Surrogate-model predictions

## film of Ir (100) on ZrTe (10-10)
ML-estimated r2SCAN+rVV10 results
ideal work of separation (W_sep): 2.41 J/m^2